Machine-learning estimates, not calculations

Compound; Space group; Case; Theory; Remark; Result
o-HfO2; Pca21; one S atom in place of a host O atom in the first coordination shell of La occupying one Hf site; estimated HSE06; shallow levels aren't counted; transition level above valence band (-1/-2) 5.82 eV
wurtzite GaN; -; As substituting for N next to Nb replacing a Ga atom; ML-estimated HSE06; shallow levels aren't counted; transition level above valence band (+1/0) 2.59 eV
wurtzite ZnO; -; Li on Zn's site next to Te on O's site; ML-predicted HSE06; shallow levels aren't counted; thermodynamic +1/0 level above the valence band 1.03 eV
wurtzite AlN; P63mc; nearest-neighbour configuration of a single Cr interstitial and the Li-on-Al substitution; ML-predicted HSE06; shallow levels aren't counted; energy of the 0/-1 transition above the valence band top 3.42 eV
corundum (Al2O3); -; As_Al-O_i pair; surrogate HSE06; shallow levels aren't counted; 0/-2 ionization level above the VBM 4.85 eV
zinc-blende InP; F-43m; missing indium atom next to an extra, interstitial cobalt atom; estimated HSE06; shallow levels aren't counted; ε(+2/0) − E_V 0.02 eV
2H-WSe2; P63/mmc; Sc at a W site next to a Ta atom occupying a W site; surrogate HSE06; shallow levels aren't counted; +1/0 thermodynamic level (from VBM) 0 eV
silicon; -; O interstitial in the first coordination shell of the Mn_i defect; estimated HSE06; shallow levels aren't counted; (+2/+1) level measured from the valence band maximum 0.2 eV
2H-WS2; -; Ag on W's site next to interstitial Co; ML-estimated HSE06; shallow levels aren't counted; 0/-1 charge-state transition energy above the VBM 0.43 eV
zinc-blende GaAs; -; interstitial C in the first coordination shell of the N-on-As substitution; ML-predicted HSE06; shallow levels aren't counted; location of ε(0/-1) above the valence band edge 1.18 eV
cubic BN; -; Si occupying one B site immediately neighbouring one La atom in place of a host B atom; surrogate HSE06; shallow levels aren't counted; location of ε(+1/-1) above the valence band edge 5.26 eV
4H-SiC; -; As_Si substitution next to an In_Si substitution; ML-estimated HSE06; shallow levels aren't counted; position of the +1/0 level above the VBM 0.02 eV
rutile SnO2; -; As_O-Ni_i complex; ML-estimated HSE06; shallow levels aren't counted; thermodynamic +2/+1 level above the valence band 1.39 eV
bixbyite In2O3; -; complex of substitutional Mo on the In sublattice and Y replacing an In atom; ML-estimated HSE06; shallow levels aren't counted; +3/+2 thermodynamic level (from VBM) 1.63 eV
anatase TiO2; -; nearest-neighbor pair of a Be atom at an interstitial site and a Mg_Ti substitution; surrogate HSE06; shallow levels aren't counted; thermodynamic charge transition level (+3/+2) from the valence band 0.57 eV
2H-MoS2; P63/mmc; complex of substitutional As on the S sublattice and a Sr_Mo substitution; estimated HSE06; shallow levels aren't counted; energy of the 0/-1 transition above the valence band top 0.5 eV
β-Si3N4; -; La_Si-P_Si pair; estimated HSE06; shallow levels aren't counted; +1/0 thermodynamic level (from VBM) 0.79 eV
orthorhombic Si2N2O; -; Hf_Si-K_Si complex; ML-HSE06; shallow levels aren't counted; ε(-2/-3) above the valence band maximum 3.3 eV
crystalline InGaZnO4, with Ga and Zn ordered in rows; -; nearest-neighbour configuration of the W_In substitutional defect and the Sb-on-Zn substitution; ML-HSE06; shallow levels aren't counted; transition level above valence band (+6/+4) 1.39 eV
monoclinic ZrO2; -; Fe in place of one Zr atom paired with Y at a Zr site; surrogate HSE06; shallow levels aren't counted; 0/-1 charge-state transition energy above the VBM 1.09 eV
β-Ga2O3; -; Ga interstitial adjacent to Mo occupying one Ga site; surrogate HSE06; shallow levels aren't counted; +3/+2 charge-state transition energy above the VBM 3.36 eV
wurtzite BeO; P63mc; complex of Ge replacing a Be atom and Ge in place of one Be atom; ML-estimated HSE06; shallow levels aren't counted; +2/0 ionization level above the VBM 5.03 eV
α-quartz SiO2; -; extra, interstitial Na atom beside an extra, interstitial F atom; surrogate HSE06; shallow levels aren't counted; transition level above valence band (0/-2) 7.52 eV
rock-salt MgO; -; As in place of one O atom next to B in place of one Mg atom; ML-predicted HSE06; shallow levels aren't counted; thermodynamic charge transition level (+1/0) from the valence band 2.35 eV
HfSiO4; I41/amd; Be occupying one Si site as a nearest neighbour of the Sr_Si substitutional defect; ML-predicted HSE06; shallow levels aren't counted; energy of the -1/-2 transition above the valence band top 2.08 eV
bixbyite Sc2O3; -; Ta on Sc's site next to a vacancy of O; ML-estimated HSE06; shallow levels aren't counted; location of ε(0/-1) above the valence band edge 5.19 eV
zinc-blende SiGe; F-43m; F on the Si site paired with a Cu_i interstitial, an ordered alloy; ML-HSE06; shallow levels aren't counted; transition level above valence band (+1/0) 0.43 eV
cubic Y2O3; Ia-3; lithium atom at an interstitial site beside carbon replacing an oxygen atom; estimated HSE06; shallow levels aren't counted; transition level for 0/-1 relative to the VBM 3.38 eV
rhombohedral LaAlO3; R-3c; O_La-Mn_i complex; ML-HSE06; shallow levels aren't counted; +1/0 ionization level above the VBM 2.58 eV
diamond (C); -; O_i defect and the B-on-C substitution side by side; ML-predicted HSE06; shallow levels aren't counted; (-1/-3) level measured from the valence band maximum 5.12 eV
A-La2O3; -; nearest-neighbor pair of an O_i interstitial and C in place of one La atom; ML-predicted HSE06; shallow levels aren't counted; +1/-1 charge-state transition energy above the VBM 1.68 eV
diamond-cubic Ge; Fd-3m; Au_Ge-Si_Ge complex; ML-predicted HSE06; shallow levels aren't counted; location of ε(0/-1) above the valence band edge 0.2 eV